ML-r²SCAN predicts that non-crystalline Ta0.51Si0.45Sc0.04O1.49N0.497 (remark: a learned potential made the glass) has a formation energy of -2.40 eV/atom. ML-r²SCAN predicts that non-crystalline Si0.82Sr0.12Ti0.06O0.94N0.627 (remark: a learned potential made the glass) has a formation energy of -2.18 eV/atom. ML-r²SCAN+D3 predicts that non-crystalline As17Te58Se25 (remark: a learned potential made the glass) has a formation energy of 0.08 eV/atom. ML-r²SCAN+D3 predicts that non-crystalline Ge20Si18Sb25Se37 (remark: a learned potential made the glass) has a formation energy of -0.07 eV/atom.